Neural-network predictions for possibly hypothetical materials.

According to ML-r²SCAN with HSE06 band edges, a Se vacancy in sodium gold selenide (NaAuSe2) in P21/c (remark: further charges may be stable) has a trap level Et − Ev (0/+1) of 0.34 eV.

According to ML-HSE06 + spin-orbit coupling, the In0.25Al0.75As0.3125P0.6875/Zn0.6875Cd0.3125S0.4375Se0.5625 heterojunction (substrate: ZnSe(001)) (remark: this method failed a lab check) has a conduction band offset ΔEc (positive if lower in In0.25Al0.75As0.3125P0.6875) of -0.29 eV.

At the ML-r²SCAN+rVV10 with HSE06 band edges level, a CoAl(110)/NaCl(001) stack shows an electron barrier height of 3.12 eV.

According to ML-r2SCAN, CSrTe7Y10Zr3 in Cmmm has a formation energy of -1.08 eV per atom.

According to ML-r²SCAN with HSE06 band edges, N replacing Se in copper indium selenide (CuInSe2) in I-42d (growth conditions giving the lowest defect formation energy) (remark: further charges may be stable) has a defect formation energy at mid-gap of 2.74 eV.

According to ML-r2SCAN, Zr5Pb3/Ga2AsP(110) has a specific interface energy γi of -0.47 J/m2.

At the ML-r2SCAN level, Sc5Sn3/AlN(10-10) shows a specific interface energy γi of 1.33 J/m2.

According to ML-r²SCAN+rVV10, a Ba(110)/SnO2-terminated BaSnO3(001) stack (remark: this method failed a lab check) has a work of interfacial separation per unit area of 2.62 J/m2.

According to ML-r2SCAN, SiAs2 in Cmce (at 300 K) has a κ_lat without phonon-isotope scattering of 15.0 W/m-K.

According to ML-r2SCAN, scandium silver indium oxide (Sc4AgInO) in P3 has a plasma frequency of 1.13 eV.

At the ML-HSE06 + spin-orbit coupling level, the In0.1875Ga0.8125As/Al0.1875Ga0.8125As heterojunction (substrate: AlAs0.5625P0.4375(001)) (remark: this method failed a lab check) shows a conduction band offset ΔEc (positive if lower in In0.1875Ga0.8125As) of 0.33 eV.

According to ML-r2SCAN, KTlO2 in P63/mmc has a formation energy of -1.19 eV per atom.

At the ML-r²SCAN+rVV10 level, amorphous Si75Zn20W5 oxide (remark: a learned potential made the glass) shows a formation energy of -2.71 eV per atom.

At the ML model of a dielectric-dependent hybrid + spin-orbit coupling level, KNbO3/KTa0.25Nb0.75O3 on Ba0.5Ca0.5ZrO3(001) (remark: this method failed a lab check) shows a valence band offset ΔEv (positive if lower in KTa0.25Nb0.75O3) of 0.09 eV.

According to ML-r²SCAN+rVV10 with HSE06 band edges, a Fe(110)/BaS(100) Schottky contact (remark: this method failed a lab check) has an electron barrier height of 0.26 eV.

At the ML-r²SCAN with HSE06 band edges level, Au2Pb/ZnO(10-10) (remark: this method failed a lab check) shows an electron barrier height of 0.07 eV.